According to ML-r²SCAN+rVV10 with HSE06 band edges, Pm-3m ErMg(110) on a Pca2_1 zirconia(110) substrate, lattice match 2 (remark: this method failed a lab check; 4f levels left out) has an Ec − EF at the interface of 0.84 eV.
At the ML-r²SCAN+rVV10 with HSE06 band edges level, P4_132 Ta3Al2C(110) on a Fm-3m lead telluride (110) substrate (remark: this method failed a lab check) shows an Ec − EF at the interface of -0.19 eV.
At the ML-r²SCAN+rVV10 with HSE06 band edges level, Fm-3m ScB12(110) on Fm-3m MnO(100) (remark: this method failed a lab check) shows an Ec − EF at the interface of 1.05 eV.
According to ML-r²SCAN+rVV10 with HSE06 band edges, Fm-3m aluminum(111) on a P4_12_12 silica(100) substrate (remark: this method failed a lab check) has an Ec − EF at the interface of 2.97 eV.
According to ML-r²SCAN+rVV10 with HSE06 band edges, Fm-3m copper(110) on a Pnma tin selenide (100) substrate (remark: this method failed a lab check) has an Ec − EF at the interface of 0.20 eV.
According to ML-r²SCAN+rVV10 with HSE06 band edges, I4/mmm molybdenum disilicide (101) on a Fm-3m rubidium hexachloroplumbate (100) substrate (remark: this method failed a lab check) has an Ec − EF at the interface of 0.32 eV.
At the ML-r²SCAN+rVV10 with HSE06 band edges level, P6_3/mmc chromium antimonide (10-11) on a P6_3mc indium nitride (10-10) substrate, lattice match 2 (remark: this method failed a lab check) shows an Ec − EF at the interface of -0.73 eV.
At the ML-r²SCAN+rVV10 with HSE06 band edges level, P6_3/mmc titanium(0001) on a P2_1/c lanthanum disilicate (011) substrate (remark: this method failed a lab check) shows an Ec − EF at the interface of 2.17 eV.
At the ML-r²SCAN+rVV10 with HSE06 band edges level, Pm-3m CoGa(110) on an I-42d copper aluminum disulfide (101) substrate (remark: this method failed a lab check) shows an Ec − EF at the interface of 1.75 eV.
At the ML-r²SCAN+rVV10 with HSE06 band edges level, Fd-3m LaPt2(100) on a P4_2/mnm germanium dioxide (110) substrate, lattice match 2 (remark: this method failed a lab check) shows an Ec − EF at the interface of 0.27 eV.
At the ML-r²SCAN+rVV10 with HSE06 band edges level, Pnma TiB(001) on I-42d AgGaS2(101) (remark: this method failed a lab check) shows an Ec − EF at the interface of 0.65 eV.
According to ML-r²SCAN+rVV10 with HSE06 band edges, Pmmn ruthenium diboride (001) on a Fd-3m silicon(100) substrate (remark: this method failed a lab check) has an Ec − EF at the interface of 0.63 eV.
At the ML-r²SCAN+rVV10 with HSE06 band edges level, Pnnm Ti2Se(100) on a P-62m SrAs(10-10) substrate (remark: this method failed a lab check) shows an Ec − EF at the interface of -0.13 eV.
At the ML-r²SCAN+rVV10 with HSE06 band edges level, Ccce AuSn4(010) on a Pcca BiGaO3(100) substrate (remark: this method failed a lab check) shows an Ec − EF at the interface of 0.41 eV.
At the ML-r²SCAN+rVV10 with HSE06 band edges level, P63/mcm Mn5Ge3(0001) on Imma SiB3(110) (remark: this method failed a lab check) shows an Ec − EF at the interface of 0.96 eV.
According to ML-r²SCAN+rVV10 with HSE06 band edges, Cmcm zirconium disilicide (010) on a P-3m1 GST(0001) substrate (remark: this method failed a lab check) has an Ec − EF at the interface of -0.10 eV.
According to ML-r²SCAN+rVV10 with HSE06 band edges, Fm-3m silver(110) on a F-43m titanium nickel tin (110) substrate (remark: this method failed a lab check) has an Ec − EF at the interface of 0.18 eV.
According to ML-r²SCAN+rVV10 with HSE06 band edges, Pm-3m VTc(100) on a P4_2/nmc zirconia(100) substrate (remark: this method failed a lab check) has an Ec − EF at the interface of 1.38 eV.
According to ML-r²SCAN+rVV10 with HSE06 band edges, P63/mmc NbSe2(0001) on C2/c Li3TaO4(001) (remark: this method failed a lab check) has an Ec − EF at the interface of 4.23 eV.
At the ML-r²SCAN+rVV10 with HSE06 band edges level, Fm-3m tantalum carbide (100) on a P2_1/m titanium trisulfide (001) substrate, lattice match 2 (remark: this method failed a lab check) shows an Ec − EF at the interface of 0.23 eV.
At the ML-r²SCAN+rVV10 with HSE06 band edges level, Fm-3m PaAs(100) on a P6_3/mmc molybdenum disulfide (0001) substrate (remark: this method failed a lab check) shows an Ec − EF at the interface of 0.38 eV.
At the ML-r²SCAN+rVV10 with HSE06 band edges level, Pm-3m cobalt aluminide (110) on an I4_1/a strontium molybdate (001) substrate, lattice match 2 (remark: this method failed a lab check) shows an Ec − EF at the interface of 0.73 eV.
At the ML-r²SCAN+rVV10 with HSE06 band edges level, Pm-3m TmMg(100) on a Fm-3m rubidium hexachloroplumbate (111) substrate (remark: this method failed a lab check; 4f levels left out) shows an Ec − EF at the interface of -0.65 eV.
According to ML-r²SCAN+rVV10 with HSE06 band edges, P63/mmc Ti2InN(0001) on P63mc CdS(0001)A, fit 3 (remark: this method failed a lab check) has an Ec − EF at the interface of 0.16 eV.